GaN(10-10) with a Zr5Si3 overlayer by ML-r²SCAN => areal energy density of the interface 0.70 J m-2
In0.3125Al0.6875As0.25P0.75/AlxGa1−xAs (x = 0.75) heterojunction, strained to GaAs (001) by ML-HSE06+SOC (remark: this method failed a lab check) => valence band offset of In0.3125Al0.6875As0.25P0.75 with respect to Al0.75Ga0.25As -0.28 eV
(110)-oriented NiLa2SiO6 surface in Fm-3m, no. 225 by ML-r²SCAN => ionization energy 5.73 eV
Ga12AgY4 in Im-3m, no. 229 by ML-r²SCAN => modulus of rigidity (G) 43.5 GPa
As6H18La4O6 in P2_1/c, no. 14 by ML-r²SCAN+rVV10 => electron band mass 2.17 m₀
SrCa2Cd3Sn2S8 in P-1 by ML-r²SCAN and r²SCAN+rVV10 => static dielectric constant ε0 25.7
amorphous Si48Zr47Al5 oxynitride with 14% N by ML-r²SCAN+rVV10 (remark: a learned potential made the glass) => density ρ 3.92 g/cm3
bismuth in R-3m, no. 166, dilute Cu impurity by ML-r²SCAN+rVV10 => solution energy E_sol (elemental solute reference) 1.65 eV
Cd3Cs2S4 in C2/c, no. 15 by ML-r²SCAN+rVV10 (remark: without LO-TO splitting) => highest optical phonon frequency at Γ 311 cm-1
Ti2C in P42/mnm, (110) surface by ML-PBEsol => surface formation energy 2.68 J m-2
Ni2Au2N5 in Pnnm, no. 58 by ML-r²SCAN+U => enthalpy of formation 0.26 eV per atom
KxNa1−xTaO3 (x = 0.5)/K0.5Ag0.5Ta0.25Nb0.75O3 heterojunction, strained to LaAl0.75Y0.25O3 (001) by an ML model of a dielectric-dependent hybrid+SOC (remark: this method failed a lab check) => valence band offset of K0.5Na0.5TaO3 with respect to K0.5Ag0.5Ta0.25Nb0.75O3 -0.77 eV
(221)-oriented Mo2WSc3C6 surface in P4/mbm, no. 127 by ML-r²SCAN => surface formation energy 2.10 J m-2
MgCu2SiS4 in I4_132, no. 214, diffusion of interstitial S, path: the easiest by ML-r²SCAN+rVV10 on a learned potential's paths => Em 0.52 eV
ordered Hf0.5Zr0.5Ni5 in Pmmm, no. 47 by ML-r²SCAN => enthalpy of formation -0.28 eV per atom
In0.1875Al0.0625Ga0.75Sb/In0.8125Al0.1875As0.5625Sb0.4375 heterojunction, strained to InSb (110) by ML-HSE06+SOC (remark: this method failed a lab check) => conduction band offset of In0.8125Al0.1875As0.5625Sb0.4375 with respect to In0.1875Al0.0625Ga0.75Sb -0.27 eV
tetragonal HfSiS(001)/trigonal Te(10-10) junction by ML-r²SCAN+rVV10 (remark: this method failed a lab check) => W_sep 0.28 J m-2
cesium tungstate in C2/m, no. 12, Cs_{i} center by ML-r²SCAN with HSE06 band edges (remark: further charges may be stable) => transition level ε(+1/0) measured from the VBM 5.07 eV
Rb5K10Cs2Fr3Br20 in Cmcm, no. 63 by ML-r²SCAN+rVV10 => mh* 5.0 m₀
SrSn3Se4 in Cmmm by ML-r²SCAN+rVV10 => modulus of rigidity (G) 29.0 GPa
Mo4Rb5SbO16 in P-1, no. 2 by ML-r²SCAN => modulus of rigidity (G) 11.4 GPa
amorphous Mg53Si36Ta11 oxynitride with 23% N by ML-HSE06 (remark: a learned potential made the glass) => predicted bandgap with tail states 4.21 eV
Al2Nd2Ac3B3O15 in Cmcm, no. 63, temperature: 300 by ML-r²SCAN => directionally averaged lattice thermal conductivity κl at 300 K for a monoisotopic composition (Peierls–Boltzmann equation, r2SCAN) 2.62 W/(m·K)
Tl3CsTe2 in Immm, no. 71 by ML-DD-r²SCANH with spin-orbit coupling => predicted VBM–CBM gap 1.06 eV